Values estimated by a neural network (not first-principles results)

Compound  Functional  Remark  Formation energy [eV/atom]
a-K₀.₉Si₀.₁OxNy (N/(N+O) = 0.5)  ML-r²SCAN+rVV10  a learned potential made the glass  -1.1
amorphous P64Ni19Zr15Hf2  ML-r2SCAN meta-GGA  a learned potential made the glass  -0.6
a-Si₀.₅₁Nb₀.₂₃Al₀.₁₃La₀.₁₃O₁.₉₈₅  ML-r²SCAN+rVV10  a learned potential made the glass  -3.1
a-Si₀.₇₇Al₀.₁₃Hf₀.₁OxNy (N/(N+O) = 0.55)  ML-r²SCAN+rVV10  a learned potential made the glass  -1.9
amorphous Ta61Ni39 oxide  ML-r²SCAN+rVV10  a learned potential made the glass  -2.7
a-Ge₀.₈₆Ta₀.₁₄O₂.₀₇  ML-r²SCAN+rVV10  a learned potential made the glass  -1.9
amorphous Al43Ni33Nb24 oxide  ML-r²SCAN+rVV10  a learned potential made the glass  -2.7
a-La₀.₇₃Sr₀.₂₂Ba₀.₀₅O₁.₃₆₅  ML-r²SCAN+rVV10  a learned potential made the glass  -3.5
a-Ge₀.₉₈Ti₀.₀₂O₂  ML-r²SCAN+rVV10  a learned potential made the glass  -1.7
a-Zr₀.₄₉Y₀.₂Ba₀.₁₉W₀.₁₂O₁.₈₃  ML-r²SCAN+rVV10  a learned potential made the glass  -3.5
a-N₅₈Ta₈Ti₃₄  ML-r2SCAN meta-GGA  a learned potential made the glass  -1.5
amorphous Si63B20Sr17 oxide  ML-r²SCAN+rVV10  a learned potential made the glass  -3.0